Approximate values: calculated results with some random noise added.

For reference, the approximate r2SCAN (VASP, relaxed, k points: 4) E_seg (bulk → site) for the selenium interstitial at site 2 (2 Ti and 6 Si neighbours) in an amorphous Ti0.50Si0.50 contact layer on silicon (sample 1) is about -2.06 eV.
The E_seg (bulk → site) obtained with approximate HSE06 + SOC for As for Si in plane 3 (site 3, with 4 Si as neighbours) at a contact of amorphous Ni0.50Si0.50 on Si, sample 4 is about -1.05 eV.
In this work, the E_seg (bulk → site) for the B-doped a-Ti0.50(Si,Ge)0.50/Si0.5Ge0.5 interface (sample 4, dopant on Si site 4 of the film, next to 3 Ti, 2 Ge and 2 Si) at the approximate r2SCAN (VASP, relaxed, k points: 4) level is -0.14 eV.
As for Sb for Ge in plane 4 (site 3, with 3 Ge and 1 Si as neighbours) at a contact of amorphous Ti0.50(Si,Ge)0.50 on Si0.5Ge0.5, sample 3, the E_seg (bulk → site) with approximate r2SCAN (VASP, relaxed, spin orbit: False) comes out at about -0.7 eV.
Result for the B_Si defect at film site 10 of Si/a-Ti0.50Si0.50 interface sample 17 (coordination environment: 6 Ti, 1 Si), approximate r2SCAN (VASP, relaxed) level, E_seg (bulk → site): about -0.8 eV.
